# Machine-learning estimates (not first-principles results)

In in Ta at 500 K by ML-DFT (r2SCAN) → grain-boundary segregation free energy ΔG_seg -0.36 eV
La in the Pd matrix (T = 400 K) by ML-DFT (r2SCAN) → grain-boundary segregation free energy ΔG_seg -1.01 eV
Mn in Pd at 400 K by ML-DFT (r2SCAN) → grain-boundary segregation free energy ΔG_seg -0.02 eV
Zn in the Ni matrix (T = 600 K) by ML-DFT (r2SCAN) → grain-boundary segregation free energy ΔG_seg -0.17 eV
H in the Cu matrix (T = 700 K) by ML-DFT (r2SCAN) → grain-boundary segregation free energy ΔG_seg -0.20 eV
Bi in the Ag matrix (T = 600 K) by ML-DFT (r2SCAN) → grain-boundary segregation free energy ΔG_seg -0.33 eV
bromine in hexagonal close-packed cobalt at 700 K by ML-DFT (r2SCAN) → grain-boundary segregation free energy ΔG_seg -1.10 eV
Ti in Ta at 450 K by ML-DFT (r2SCAN) → grain-boundary segregation free energy ΔG_seg -0.41 eV
Ti in the Cu matrix (T = 750 K) by ML-DFT (r2SCAN) → grain-boundary segregation free energy ΔG_seg -0.43 eV
Hf in the Cu matrix (T = 650 K) by ML-DFT (r2SCAN) → grain-boundary segregation free energy ΔG_seg -0.84 eV
O in the Al matrix (T = 800 K) by ML-DFT (r2SCAN) → grain-boundary segregation free energy ΔG_seg -0.30 eV
Mn in the W matrix (T = 900 K) by ML-DFT (r2SCAN) → grain-boundary segregation free energy ΔG_seg -0.62 eV
Mo in the Ti matrix (T = 400 K) by ML-DFT (r2SCAN) → grain-boundary segregation free energy ΔG_seg -0.39 eV
I in the Cu matrix (T = 450 K) by ML-DFT (r2SCAN) → grain-boundary segregation free energy ΔG_seg -1.31 eV
barium in hexagonal close-packed cobalt at 500 K by ML-DFT (r2SCAN) → grain-boundary segregation free energy ΔG_seg -2.07 eV
N in the Au matrix (T = 600 K) by ML-DFT (r2SCAN) → grain-boundary segregation free energy ΔG_seg -0.33 eV